{"formula": "P63/mmc CuAlO2(10-10) on I4/mcm SrS2(001)", "xc": "ML-r²SCAN+rVV10", "minimum atom–atom distance between film and substrate [Å]": 2.48}
{"formula": "tetragonal Cs₂Na(NH₂)₃", "sg": "P4₂/m, #84", "xc": "ML-DFT-r2SCAN", "slope of Eg versus pressure [meV/GPa]": 166}
{"formula": "rhombohedral MgBe₆C₂N₂", "sg": "R3̄m, #166", "xc": "ML-DFT-r2SCAN", "ν": 0.145}
{"formula": "triclinic AsTiF₆(101̄) slab", "sg": "P1̄, #2", "xc": "ML-DFT-r2SCAN", "estimated electronic band gap of the surface [eV]": 1.42}
{"formula": "monoclinic Sr₃P₂Zn₄", "sg": "C2/m, #12", "xc": "ML-DFT-r2SCAN", "mean atomic volume [A^3/atom]": 23.2}
{"formula": "tetragonal Al₄Rh₅Ge", "sg": "P4/mmm, #123", "xc": "ML-DFT-r2SCAN", "lowest plasmon energy ħω_pl [eV]": 20.7}
{"formula": "monoclinic CdPb₂F₆", "sg": "C2/m, #12", "xc": "ML-r²SCAN + SOC", "conduction-band spin splitting Δc [meV]": 0.0}
{"formula": "tetragonal MnRu₆Al", "sg": "P4/mmm, #123", "xc": "ML-DFT-r2SCAN", "max. atomic-sphere spin moment ms [μ_B]": 3.26}
{"formula": "monoclinic Na₂ScAlSe₄", "sg": "C2/m, #12", "xc": "ML-DFT-r2SCAN", "cohesive energy [eV atom⁻¹]": 3.98}
{"formula": "NaCeO2", "sg": "R-3m", "xc": "ML-r²SCAN+rVV10", "ΔE to next VB (same spin) [eV]": 1.677}
{"formula": "hexagonal V₂AlC(0001) covered by rhombohedral LaCuO₃(112̄0)", "xc": "ML-r²SCAN+rVV10", "work function of LaCuO₃ minus that of V₂AlC [eV]": 1.14}
{"formula": "monoclinic MnMo₃O₈", "sg": "C2/m, #12", "case": "calculated at 300 K", "xc": "ML-r²SCAN+U", "median relaxation time of heat-carrying phonons [ps]": 6.8}